# Machine-learning estimates for materials that may not exist

[ML-r2SCAN with HSE06 band edges] LaCoO3 (Pnma), Co on La's site (remark: further charges may be stable): transition level ε(0/-) measured from the VBM = 1.6 eV
[an ML model of a dielectric-dependent hybrid + SOC] β-AlGaO3/β-Al0.75Ga1.25O3 on β-AlIn0.25Ga0.75O3(001) (remark: this method failed a lab check): conduction band offset ΔE_c (positive if lower in β-AlGaO3) = -0.3 eV
[ML-r2SCAN meta-GGA] tetragonal Hf4CoGe (P4/mcc, no. 124) (remark: without LO-TO splitting): highest Γ-point phonon frequency = 244 cm^-1
[ML-r2SCAN+rVV10] δ-Ni2Si(001) on a cubic YZn(100) substrate (remark: this method failed a lab check): interfacial work of separation = 3.7 J/m^2
[ML-r2SCAN+rVV10] amorphous In13Ga11Se76 (remark: a learned potential made the glass): formation energy relative to the pure elements = -0.3 eV per atom
[ML-r2SCAN meta-GGA] orthorhombic CaMnSb (Pnma, no. 62): ω_p = 0.9 eV
[ML-r2SCAN meta-GGA] amorphous Si-Mg-O-N (cation ratio Si:Mg = 54:46, N/(N+O) = 0.22) (remark: a learned potential made the glass): estimated band gap E_g including band-tail states = 3.4 eV
[ML-r2SCAN+rVV10 with HSE06 band edges] HfO2(−111) (baddeleyite type) with an Al3Sc(111) overlayer: electron injection barrier = 1.6 eV
[ML-r2SCAN meta-GGA] LaCo2SnSb (P4/nmm): ω_p = 2.8 eV
[ML-r2SCAN meta-GGA] amorphous Al-Zr-B-Si-O-N (cation ratio Al:Zr:B:Si = 52:19:16:13, N/(N+O) = 0.4) (remark: a learned potential made the glass): total dielectric constant (electronic + ionic) = 11
[ML-r2SCAN meta-GGA] Pt3In (Imm2): ΔH_f = -0.4 eV per atom
[ML-r2SCAN with HSE06's shift] amorphous Zn29In29Sn27Si15 oxide (remark: a learned potential made the glass; this method failed a lab check): estimated Tauc gap = 2.6 eV
[ML-r2SCAN meta-GGA] rhombohedral YBO2(O2) (R3m, no. 160), temperature: 300: isotropic average of the lattice thermal conductivity tensor at 300 K without isotopic disorder (phonon Boltzmann equation, r2SCAN meta-GGA) = 6 W/m·K
[ML-r2SCAN+rVV10] In4TaF9 (P-43m): estimated VBM–CBM gap = 2.8 eV
[ML-r2SCAN+rVV10] orthorhombic C4H4Li2O6 (C2221, no. 20): ΔH_f = -1.2 eV per atom
[an ML model of a dielectric-dependent hybrid + SOC] β-Al0.75In0.25GaO3/β-Al0.75In0.5Ga0.75O3 on β-Ga2O3(−201) (remark: this method failed a lab check): conduction band offset ΔE_c (positive if lower in β-Al0.75In0.25GaO3) = -0.3 eV
[ML-r2SCAN meta-GGA] tetragonal Li3Th2Mg3Ir4 (I41/amd, no. 141): ω_p = 2.7 eV
[ML-r2SCAN meta-GGA] (112) monoclinic YAlIn3Ge2Rh5 surface (Cm, no. 8): workfunction = 4.3 eV
[ML-r2SCAN+rVV10 with HSE06 band edges] PbFCl-type NdSF(001) grown on anti-Ruddlesden-Popper Ca4P2O(001) (remark: 4f levels left out): valence band offset ΔE_v (positive if lower in Ca4P2O) = -1.7 eV
[ML-r2SCAN with HSE06 band edges] cubic ordered In0.75Al0.25P (P-43m, no. 215), C at the P position, in the growth environment that most promotes this defect (remark: further charges may be stable): formation energy ΔE_f with the Fermi level at the center of the bandgap = 2.0 eV
[ML-r2SCAN+rVV10 with HSE06 band edges] cubic BP(110) grown on orthorhombic Rh2S3(100): valence band offset ΔE_v (positive if lower in Rh2S3) = -0.1 eV
[ML-r2SCAN meta-GGA] amorphous Si–Sb–Se (19 at.% Si, 40 at.% Sb and 41 at.% Se) (remark: a learned potential made the glass): total dielectric constant (electronic + ionic) = 17
[ML-r2SCAN+rVV10 with HSE06 band edges] tetragonal NbAs(101) on a zinc-blende BeTe(110) substrate (remark: this method failed a lab check): electron injection barrier = 1.2 eV
[ML-HSE06 hybrid DFT] monoclinic Ti8TeSe8S7 (P21/c, no. 14): estimated VBM–CBM gap = 0.0 eV